Task: estimate the ML-r2SCAN result for AuRe on amorphous HfO2 (remark: a learned potential made the glass).
Answer: unrelaxed work of separation 0.63 J/m²

Task: estimate the ML-r2SCAN+rVV10 result for Cs3Ba2NpS6 (space group C2/m, no. 12).
Answer: mean electron mass 6.0 m_e

Q: What does ML-r2SCAN give for MoSi2 on a BP(001) substrate?
A: The interface energy is 2.01 J/m².

Task: estimate the ML-r2SCAN result for NaHg(BF4)F2 (space group P1, no. 1) (remark: without LO-TO splitting).
Answer: top optical phonon 1058 cm-1

Task: estimate the ML-HSE06 + SOC result for AlGaAs (62.5% Al)/GaAs on InP(001) (remark: this method failed a lab check).
Answer: electron barrier from the first layer into the second -0.49 eV

Task: estimate the ML-r2SCAN+rVV10 result for R-3c InBO3(10-11) on I-43d Bi4Ge3O12(110) (remark: this method failed a lab check).
Answer: work of separation 1.23 J/m²

Q: What does ML-r2SCAN with HSE06's shift give for non-crystalline TiO2–WO3–BaO (43 mol% TiO2, 33 mol% WO3, 24 mol% BaO) (remark: a learned potential made the glass; this method failed a lab check)?
A: The estimated Tauc gap is 4.23 eV.

Q: What does ML-HSE06 + SOC give for In0.0625Al0.1875Ga0.75P/CdS on GaAs(001) (remark: this method failed a lab check)?
A: The electron barrier from the first layer into the second is -0.71 eV.